ML-optB86b-vdW predicts that BiScTe3 [R3m] has an estimated band-gap energy of 0.71 eV. ML-r²SCAN+rVV10 gives a-In16Ge12Te15Se57 (at.%) (remark: a learned potential made the glass) a formation energy per atom (E_form) of -0.26 eV per atom. ML-PBE0 predicts that SrHf(BO3)2 [R-3] (remark: without LO-TO splitting) has a top zone-centre optical mode of 1273 cm⁻¹. ML-DFT-r2SCAN predicts that a neutral O vacancy in Sr2Co3O8 [C2/m] (O-rich) has a formation energy of 1.89 eV. ML-r²SCAN+U+rVV10 predicts that the (001) surface of CuTiO3 [P21/m] has an E_vac − E_VBM of 6.95 eV. ML-HSE06+SOC predicts that Al0.0625Ga0.9375As0.4375Sb0.5625/InP on In0.25Al0.75As(001) (remark: this method failed a lab check) has a conduction-band offset (InP minus Al0.0625Ga0.9375As0.4375Sb0.5625) of -0.34 eV. ML-r²SCAN+rVV10 predicts that the (131) surface of RbCuZrTe2S [Cmcm] has a surface energy per unit area of 0.46 J m⁻². ML-r²SCAN with HSE06 band edges gives Cu in an interstitial position in carbon (C) [Fd-3m] (in the growth that favours it most) (remark: further charges may be stable) a formation energy (EF = Eg/2) of 8.67 eV. ML-DFT-r2SCAN gives LiTl2GaF6 [Fm-3m] an effective mass of holes of 1.62 mₑ. ML-DFT-r2SCAN gives YPd4In [F-43m] a bulk modulus B of 136 GPa. ML-HSE06+SOC gives the InAsP (P fraction 0.375)–In0.875Al0.125As0.1875P0.8125 heterointerface (substrate: InP(001)) (remark: this method failed a lab check) a conduction-band offset (In0.875Al0.125As0.1875P0.8125 minus InAs0.625P0.375) of 0.37 eV. ML-DFT-HSE06 gives ThPtAu [P-6m2] an estimated band-gap energy of 0.00 eV. ML-r²SCAN+rVV10 gives a-Zn51C27N22 (at.%, 2.272 g/cc) (remark: a learned potential made the glass) a formation energy per atom (E_form) of 0.06 eV per atom. ML-GW (G0W0@r²SCAN) predicts that Li2Zn3O4 [P-4m2] has an estimated band-gap energy of 3.71 eV. ML-r²SCAN with HSE06 band edges predicts that a Lu3Si5 contact on Cd2SeTe(110) (remark: this method failed a lab check) has an Ec − EF at the interface of -0.23 eV. ML-DFT-r2SCAN predicts that a neutral vacant O site in ThSi2O6 [C2/m] (O-rich) has a formation energy of 5.86 eV. ML-DFT-r2SCAN gives Cu/Ga site exchange in Cu2Ga2SeS3 [C2] (charge: 0) a formation energy of a close antisite pair of 1.06 eV. ML-DFT-r2SCAN gives CeSi2SO5 [C2] an effective mass of holes of 4.6 mₑ. ML-r²SCAN+rVV10 gives KCr2Te4 [Pmmn] a formation enthalpy of -0.63 eV per atom. ML-r²SCAN+rVV10 gives the Ta2BSe2 (02-21) surface [R-3m] a surface energy per unit area of 0.97 J m⁻². ML-DFT-r2SCAN gives Na2ZnO2 [P21/c] (remark: without LO-TO splitting) a top zone-centre optical mode of 577 cm⁻¹. ML-r²SCAN+rVV10 with HSE06 band edges gives a Se-on-Zn antisite in CaZn3Se4 [C2/m] (in the growth that favours it most) (remark: further charges may be stable) a formation energy (EF = Eg/2) of 1.38 eV. ML-DFT-HSE06 gives a-Ge8As14Sb28Te50 (at.%) (remark: a learned potential made the glass) an estimated E_gap (excl. tail states) of 1.24 eV. ML-DD-RSH-CAM gives In on Zn's site in ZnIn2O4 [Fd-3m] (remark: further charges may be stable) a charge-state transition level (+/0) referenced to the VBM of 4.13 eV. ML-DFT-r2SCAN gives a Zr2Co contact on Si(111) an interface energy E_int of -0.74 J m⁻². ML-DFT-r2SCAN predicts that Tb4SmTe8HO23 [P-1] has a formation enthalpy of -2.07 eV per atom. ML-DFT-r2SCAN predicts that Ca2TiSe4 [Fd-3m] (at 300 K) has a phonon thermal conductivity of the isotopically pure crystal of 3.3 W/m-K. ML-r²SCAN+rVV10 gives OsB2(110) (ruthenium diboride type) with a CuZn(110) overlayer (remark: this method failed a lab check) a work of interfacial separation per unit area of 3.12 J m⁻². ML-r²SCAN+U gives the (10-2) surface of K2Fe(SeO4)2·6H2O [P21/c] (from the bulk band edges) an E_vac − E_VBM of 4.66 eV. ML-DFT-HSE06 gives Sr3Sc2Si3O12 [Ia-3d] a clamped-ion dielectric permittivity ε(∞) of 3.16. ML-DFT-r2SCAN predicts that NaCoCuPTe [P3m1] has an elastic shear modulus of 26.1 GPa. ML-DFT-r2SCAN gives Ra2HfPbO6 [Fm-3m] an electron band mass of 0.36 mₑ.